None of the values below was calculated or measured; each is a machine-learned estimate of what the named method would yield. Some random noise has been added.

Question: For a Ta–Re defect pair (Ta<sub>i</sub>–Re<sub>Si</sub>) in zincblende Si<sub>0.5</sub>Ge<sub>0.5</sub> (F-43m, compositionally ordered alloy), what is the pair binding energy for neutral defects (energy released on pairing) in ML-HSE06? Answer: about 2.63 eV.
The entry for a niobium–fluorine defect pair (Nbᵢ–F_Si) in Si records the ML-HSE06 pair binding energy (energy released on pairing) for neutral defects as 2.7 eV.
In the case of Pd(111)/ZnO(11-20) with C at 0.85 monolayer coverage between film and substrate (remark: not checked against measurements), the relaxed interfacial work of separation from ML-r2SCAN is about 0.50 J/m².
The interface segregation energy (referenced to the dopant inside the semiconductor, negative if the best interface site attracts it) for the Au interstitial at the a-Ta0.6Si0.4O2.3/Si(100) interface (remark: an idealized interface; a learned potential made the glass), according to ML-r2SCAN, is -1.0 eV.
Property: binding energy E_b (neutral pair from neutral constituents, positive means attraction); system: Cr in an interstitial position next to the O vacancy in ordered Hf₀.₅Zr₀.₅O₂ (Pc, ordered alloy); ML-HSE06 value: 1.4 eV.
The value we adopt for the ML-r2SCAN relaxed adhesion energy (work per area to split the interface, minimized over which surface keeps the impurity) of Fe(110) on Sn-ended Zr2SnC(0001) with 4.4 atoms/nm² of Ti where the two meet (remark: not checked against measurements) is about 2.0 J/m².
For the E<sub>b</sub> for neutral pair from neutral constituents (energy released on pairing) for a complex of Pt at an interstitial site and substitutional Ru on the W site in 2H-WSe<sub>2</sub>, the ML-HSE06 value is about 1.2 eV.
The ML-r2SCAN functional places the interfacial segregation energy (energy at the preferred interface site, taking the semiconductor interior as zero) for a single Sn atom replacing Si at the interface between TaS2 and Si(100) (remark: an idealized interface) at -0.44 eV.
Applied to the Cu$_{\mathrm{Ge}}$–Se$_{\mathrm{Ge}}$ pair in α-Ge, ML-HSE06 gives the binding energy (positive if they attract) (between neutral defects) as 1.9 eV.
Q: What is the ML-r2SCAN segregation energy (minimum dopant energy over interface sites minus its energy within the semiconductor) for substitutional Al sitting between the HfOs (relaxed from COD 1523505) film and the Si(110) surface (remark: an idealized interface)? A: -1.4 eV.
The table lists the ML-r2SCAN bulk-to-interface segregation energy for Cr at an interstitial site at the interface that SiGe(100) forms with Ta (remark: an idealized interface) as -2.27 eV.
